Machine-learning estimates (not first-principles results)

Compound & Functional & Remark & Work of separation W$_{sep}$ [J/m²] \\
\hline
CaSnO$_{3}$(001) with a Mo(110) overlayer & ML-r2SCAN+rVV10 & this method failed a lab check & 3.22 \\
CuPd(110) on TaC(001) (rock salt structure) & ML-r2SCAN+rVV10 & this method failed a lab check & 2.87 \\
Ta-terminated tungsten carbide-structured TaN(10$\bar{1}$2) with a W(110) overlayer & ML-r2SCAN+rVV10 & this method failed a lab check & 4.79 \\
Mo$_{2}$N(100) with a Cr(110) overlayer & ML-r2SCAN+rVV10 & this method failed a lab check & 3.88 \\
Pd(001) on B-ended MgB2(10−14) (aluminium diboride structure) & ML-r2SCAN+rVV10 & this method failed a lab check & 3.57 \\
Ga(010) on Nb2O5(111) (B-type pentoxide structure) & ML-r2SCAN+rVV10 & this method failed a lab check & 0.76 \\
Ti$_{2}$N(101) with a Nb(110) overlayer & ML-r2SCAN+rVV10 & this method failed a lab check & 3.60 \\
TaSi$_{2}$(10$\bar{1}$1) with a Co(0001) overlayer & ML-r2SCAN+rVV10 & this method failed a lab check & 3.93 \\
BAs(110) with an Au(001) overlayer & ML-r2SCAN+rVV10 & this method failed a lab check & 1.69 \\
LiGaO$_{2}$(010) with a Cu(001) overlayer & ML-r2SCAN+rVV10 & this method failed a lab check & 1.35 \\
C49-structured TiSi$_{2}$(010) with a Tl(0001) overlayer & ML-r2SCAN+rVV10 & this method failed a lab check & 1.18 \\
ZrSiO$_{4}$(100) with an Al(111) overlayer & ML-r2SCAN+rVV10 & this method failed a lab check & 0.81 \\
Mo$_{2}$C(110) with a Rh(111) overlayer & ML-r2SCAN+rVV10 & this method failed a lab check & 4.69 \\
Bi(0001) on In2O3(01−12) (corundum structure) & ML-r2SCAN+rVV10 & this method failed a lab check & 0.70 \\
Ag(111) on YTaO4(010) (M′-fergusonite structure) & ML-r2SCAN+rVV10 & this method failed a lab check & 0.52 \\
OsO$_{2}$(110) with a Sr(111) overlayer & ML-r2SCAN+rVV10 & this method failed a lab check & 3.40 \\
SrF$_{2}$(111) with a Cu(001) overlayer & ML-r2SCAN+rVV10 & this method failed a lab check & 0.48 \\
Ni(001) on HfC(110) (rock salt structure) & ML-r2SCAN+rVV10 & this method failed a lab check & 4.70 \\
Mo$_{2}$C(110) with a K(110) overlayer & ML-r2SCAN+rVV10 & this method failed a lab check & 1.18 \\
Ti(0001) on TiO2(100) (rutile structure) & ML-r2SCAN+rVV10 & this method failed a lab check & 3.26 \\
BaWO$_{4}$(101) with a Cu(001) overlayer & ML-r2SCAN+rVV10 & this method failed a lab check & 0.53 \\
Sr(111) on Pt-ended PtCoO2(0001) (delafossite structure) & ML-r2SCAN+rVV10 & this method failed a lab check & 3.83 \\
Li$_{2}$CO$_{3}$(001) with a CuZn(110) overlayer & ML-r2SCAN+rVV10 & this method failed a lab check & 0.34 \\
PbWO$_{4}$(101) with a Cu(001) overlayer & ML-r2SCAN+rVV10 & this method failed a lab check & 0.68 \\
NaTaO$_{3}$(010) with a Ca(001) overlayer & ML-r2SCAN+rVV10 & this method failed a lab check & 1.17 \\
ZnAl$_{2}$O$_{4}$(001) with a NiAl(110) overlayer & ML-r2SCAN+rVV10 & this method failed a lab check & 0.91 \\
LaB$_{6}$(111) with an Al(001) overlayer & ML-r2SCAN+rVV10 & this method failed a lab check & 1.50 \\
Y$_{2}$SiO$_{5}$(001) with an AgMg(110) overlayer & ML-r2SCAN+rVV10 & this method failed a lab check & 1.10 \\
RuO$_{2}$(110) with a Nb(110) overlayer & ML-r2SCAN+rVV10 & this method failed a lab check & 4.85 \\
W(110) on PbWO4(001) (scheelite structure) & ML-r2SCAN+rVV10 & this method failed a lab check & 1.45 \\
ZrSiO$_{4}$(100) with a W(110) overlayer & ML-r2SCAN+rVV10 & this method failed a lab check & 1.37 \\
CdF$_{2}$(110) with a Ti(0001) overlayer & ML-r2SCAN+rVV10 & this method failed a lab check & 3.71 \\